Output of a DFT surrogate for materials that may not exist

With ML-r2SCAN+U, we obtain for Mn1 O5 P2 (space group Cmcm, no. 63) (at 300 K) a lattice thermal conductivity without isotope scattering of 3.6 W/(m·K).
Calculations on Co2 Ge1 In1 O6 (space group R3, no. 146) (at 300 K) with ML-r2SCAN+U yield a lattice thermal conductivity without isotope scattering of 14.8 W/(m·K).
With ML-r2SCAN, we obtain for B2 In3 Mg1 O11 P1 Zn1 (space group Cc, no. 9) (at 300 K) a lattice thermal conductivity without isotope scattering of 1.60 W/(m·K).
With ML-r2SCAN, we obtain for P2 Zn1 (space group Pna2_1, no. 33) (at 300 K) a lattice thermal conductivity without isotope scattering of 20.6 W/(m·K).